Estimates for ideal, clean interfaces

According to ML-predicted r2SCAN+rVV10, cubic ScPt(110) with a B2 TbMg(110) overlayer has a work of separation (WoS) of 2.24 J m⁻².

According to ML-predicted r2SCAN+rVV10, Pbcn W2C(111) on P42/mnm MoO2(001) has a work of separation (WoS) of 2.96 J m⁻².

According to ML-predicted r2SCAN+rVV10, tetragonal V₃B₂(201) with an orthorhombic scandium digermanide (021) overlayer has a work of separation (WoS) of 3.24 J m⁻².

According to ML-predicted r2SCAN+rVV10, hexagonal gadolinium indate (10-10) with a cuprite cuprous oxide (110) overlayer has a work of separation (WoS) of 1.63 J m⁻².

According to ML-predicted r2SCAN+rVV10, rhombohedral sodium lutetium sulfide (0001) with a cubic zinc selenide (110) overlayer has a work of separation (WoS) of 0.24 J m⁻².

According to ML-predicted r2SCAN+rVV10, rhombohedral bismuth(01-12) with a rutile iridium oxide (100) overlayer has a work of separation (WoS) of 1.69 J m⁻².

At the ML-predicted r2SCAN+rVV10 level, cubic LaNi₂(111) with a hexagonal cobalt(10-11) overlayer shows a work of separation (WoS) of 3.14 J m⁻².

At the ML-predicted r2SCAN+rVV10 level, Pm-3n Mo3Si(110) on Fm-3m Rb2TeCl6(110) (remark: this method failed a lab check: work of separation) shows a work of separation (WoS) of 2.35 J m⁻².

At the ML-predicted r2SCAN+rVV10 level, Im-3m Fe(100) on P42/mnm MoO2(101) shows a work of separation (WoS) of 2.64 J m⁻².

According to ML-predicted r2SCAN+rVV10, hcp osmium(10-10) with a tetragonal Nb₄N₅(100) overlayer has a work of separation (WoS) of 3.43 J m⁻².

According to ML-predicted r2SCAN+rVV10, the B-ended aluminium diboride-structured scandium diboride (11−21)–zirconium(0001) interface (remark: this method has passed no lab check, and failed one on pairs that react) has an interfacial cleavage energy of 4.96 J m⁻².

At the ML-predicted r2SCAN+rVV10 level, Fddd BaAu2P4(001) on F-43m GaP(110) shows a work of separation (WoS) of 1.04 J m⁻².